The (100) surface of Tl2Sb2O(PO4)2 (P21/c) was studied in ML-r2SCAN meta-GGA, where its surface energy σ equals 0.13 J/m².
Within ML-r²SCAN+rVV10, Sc4MnHgBi2Se11 (C2/m) (remark: without LO-TO splitting) is found to have a highest optical phonon frequency at Γ of 265 cm-1.
Within ML-r²SCAN on a learned potential's paths, interstitial Ga (Ga_i) diffusion in gallium germanide (Ga2Ge) (Pnma) (path: the easiest) is found to have a barrier height for migration of 0.18 eV.
Within ML-r²SCAN+rVV10, the (001) surface of silver magnesium indium telluride (AgMgInTe3) (Cc) is found to have an ionisation energy of 5.55 eV.
the Ta2S3 homobilayer was studied in ML-r²SCAN+rVV10 (remark: this method failed a lab check), where its reversible work of separation per unit interface area equals 0.368 J/m².
an amorphous SiO2/HfO2 gate stack with 75% Ge–25% Ga oxide dipole layer was studied in ML-r2SCAN meta-GGA (remark: a learned potential made the glass; this method failed a lab check; the HfO2 is largely crystalline), where its Vth change equals -0.006 V.
Within ML-HSE06 hybrid DFT, F incorporated on the O sublattice in silver(I) sulfate (Ag2SO4) (Fddd) (remark: further charges may be stable) is found to have a donor level (0/+1) above E_v of 1.85 eV.
Nb on Ga's site in LaGaO3 (Pnma) was studied in ML-DD-RSH-CAM (remark: further charges may be stable), where its donor level (0/+1) above E_v equals 4.99 eV.
Within ML-r2SCAN meta-GGA, CSe2 (Cmce) is found to have a direction-averaged coefficient of linear thermal expansion (CLTE) at room temperature of 25.5 10⁻⁶/K.
Within ML-r2SCAN meta-GGA, manganese vanadium gallium oxide (Mn3VGa2O9) (P2_1) is found to have an isotope-pure κ_ph at room temperature, averaged over directions (BTE, r2SCAN) of 4.3 W/mK.
Tb3Gd3Ga8Pd4Ru4 (Immm) was studied in ML-r2SCAN meta-GGA (remark: 4f levels left out), where its predicted energy gap equals 0.00 eV.
Within ML-r²SCAN+rVV10, Pmc21 InGaN2(100) [wurtzite (11-20)] on Pm-3m BaZrO3(100) (remark: this method failed a lab check) is found to have a work of separation (WoS) of 2.70 J/m².
strontium titanium osmium oxide (Sr3TiOs2O9) (P-3m1) was studied in ML-r2SCAN meta-GGA (remark: without LO-TO splitting), where its highest optical phonon frequency at Γ equals 786 cm-1.
Within ML-r2SCAN meta-GGA, the (0001) surface of Sr2CaCu9 (R-3m) is found to have an E_vac − E_F of 2.46 eV.
Within an ML model of a dielectric-dependent hybrid with spin–orbit coupling, NaNbO3/PbTiO3 on SrTiO3(001) (remark: this method failed a lab check) is found to have a band offset CBM(PbTiO3) − CBM(NaNbO3) of 0.19 eV.
Al incorporated on the Ti sublattice in titanium tin oxide (TiSnO4) (I4_1md) was studied in ML-HSE06 hybrid DFT (remark: further charges may be stable), where its acceptor ionization energy (-1/0) equals 0.41 eV.